These calculated values have been blurred a little, so none is exact

Within approximate HSE06, a nearest-neighbor pair of a Sn_Ga substitution and C substituting for O in β-Ga2O3 is found to have a Fermi-level-dependent binding energy at the conduction band's bottom of 1.88 eV.
Within approximate HSE06, a complex of fluorine substituting for oxygen and a missing oxygen atom in monoclinic HfO2 is found to have a fixed-charge binding energy for F_O(+1) + v_O(-1) → F_O–v_O(0) of 0.58 eV.
Within approximate HSE06, one Si atom in place of a host In atom immediately neighbouring the P_In substitutional defect in zinc-blende InP is found to have a binding energy for P_In(+2) + Si_In(+1) → P_In–Si_In(+3) of -0.6 eV.
A vacancy on the C sublattice and As on the Si sublattice on neighbouring sites in 4H-SiC was studied in approximate HSE06, where its energy gain upon As_Si(+1) + v_C(-1) → As_Si–v_C(0) equals 2.19 eV.